Na2LaBiO4 (space group P2/m) by ML-r²SCAN -> r2SCAN band gap without spin-orbit coupling 2.3 eV
monoclinic Ca<sub>7</sub>La<sub>16</sub>V<sub>4</sub>O<sub>27</sub>F<sub>22</sub> (space group C2) by ML-r²SCAN+U -> energy of the lowest non-ferromagnetic order relative to the ferromagnetic state -1 meV per magnetic atom